| compound | symmetry | case | theory | remark | result |
|---|---|---|---|---|---|
| ScFeP | P21/m | - | ML-DFT (r2SCAN) | - | plasma energy ħω_p 1.56 eV |
| monoclinic La2Si2O7(011)/4H SiC(11-20) heterojunction | - | - | ML-r²SCAN+rVV10 with HSE06 band edges | - | valence band offset (La2Si2O7 relative to SiC) -2.48 eV |
| triclinic C6H34B20N2Si2 | P-1 | - | ML-hybrid DFT (HSE06) | - | estimated Eg 4.70 eV |
| Tm8Br7ClO8 | R-3m | - | ML-r²SCAN0 | - | electronic dielectric constant 3.46 |
| monoclinic B15GaSe16 | Cm | Ga-on-B antisite | ML-r²SCAN with HSE06 band edges | further charges may be stable | (0/-) CTL above the VBM 2.01 eV |
| ML WS2/Rh(110) | - | - | ML-r²SCAN+rVV10 with HSE06 band edges | this method failed a lab check | electron injection barrier 0.93 eV |
| Ca3HfO5 | P63/mmc | - | ML-PBE0 | without LO-TO splitting | highest optical phonon frequency at Γ 764 cm-1 |
| (Zr,P)Ox-inserted amorphous SiO2/HfO2 (inserted cations: 75% Zr, 25% P) | - | - | ML-DFT (r2SCAN) | a learned potential made the glass; this method failed a lab check; the HfO2 is largely crystalline | threshold voltage shift -0.179 V |
| Hg0.4375Zn0.25Cd0.3125Se–ZnTe heterointerface, pseudomorphic on GaSb(001) | - | - | ML-HSE06 + SOC | this method failed a lab check | valence band offset (Hg0.4375Zn0.25Cd0.3125Se relative to ZnTe) -0.44 eV |
| monoclinic CaF2 (calcium difluoride) | C2/m | at 300 kelvin | ML-DFT (r2SCAN) | - | κ_lat without phonon-isotope scattering 4.8 W/m·K |
| triclinic O9Sb3Sc | P-1 | - | ML-r²SCAN+U | - | hole eff. mass 3.6 m₀ |
| cubic Fe-Rh compound Fe3Rh | Pm-3m | iron–rhodium anti-site defect pair, charge: 0 | ML-DFT (r2SCAN) | - | formation energy of a pair of neighbouring anti-site defects 0.28 eV |